Approximate values: calculated results with some random noise added.

The entry for vacancy-assisted diffusion of substitutional Cu on W sites in tungsten records the approximate r²SCAN vacancy–solute binding energy (positive values indicate attraction) as 0.1 eV.
Next is vacancy-assisted diffusion of substitutional Ag on Ti sites in hexagonal titanium (P6_3/mmc, hexagonal, hcp), where approximate r²SCAN puts the vacancy–solute binding energy (positive values indicate attraction) at 0.14 eV.
Evaluating the vacancy–solute binding energy (positive values indicate attraction) for vacancy-assisted diffusion of substitutional Sn on Ni sites in nickel with approximate r²SCAN gives 0.4 eV.
The entry for Cu migration by the vacancy mechanism in Mo (Im-3m, bcc, on Mo's site, paired with a vacancy of Mo) records the approximate r²SCAN vacancy–solute binding energy (positive values indicate attraction) as 0.2 eV.
Density functional theory with approximate r²SCAN puts the vacancy–solute binding energy (positive values indicate attraction) for vacancy-assisted diffusion of substitutional Ta on Ti sites in hexagonal titanium (P6_3/mmc, hexagonal, hcp) at 0.2 eV.
Entry for vacancy-assisted diffusion of substitutional Al on Nb sites in niobium: approximate r²SCAN vacancy–solute binding energy (positive values indicate attraction) = about 0.35 eV.
Checked the approximate r²SCAN vacancy–solute binding energy (positive values indicate attraction) for In migration by the vacancy mechanism in Ir (Fm-3m, fcc, on Ir's site, paired with a vacancy of Ir) and got about 0.39 eV.
In approximate r²SCAN, the vacancy–solute binding energy (positive values indicate attraction) associated with Mo migration by the vacancy mechanism in Cu (Fm-3m, fcc, on Cu's site, paired with a vacancy of Cu) is 0.1 eV.
The vacancy–solute binding energy (positive values indicate attraction) obtained with approximate r²SCAN for W migration by the vacancy mechanism in Pt (Fm-3m, fcc, on Pt's site, paired with a vacancy of Pt) is about 0.1 eV.
Approximate r²SCAN puts the vacancy–solute binding energy (positive values indicate attraction) for vacancy-assisted diffusion of substitutional Co on Rh sites in rhodium at about -0.07 eV.
The vacancy–solute binding energy (positive values indicate attraction) obtained with approximate r²SCAN for vacancy-assisted diffusion of substitutional In on W sites in tungsten is about 0.77 eV.
With exchange and correlation described by approximate r²SCAN, the vacancy–solute binding energy (positive values indicate attraction) for vacancy-assisted diffusion of substitutional Zr on Al sites in aluminum is about 0.2 eV.
For Si migration by the vacancy mechanism in Ag (Fm-3m, fcc, on Ag's site, paired with a vacancy of Ag), the approximate r²SCAN vacancy–solute binding energy (positive values indicate attraction) is 0.18 eV.
Approximate r²SCAN | vacancy-assisted diffusion of substitutional vanadium on Ru sites in ruthenium | vacancy–solute binding energy (positive values indicate attraction) | about -0.05 eV
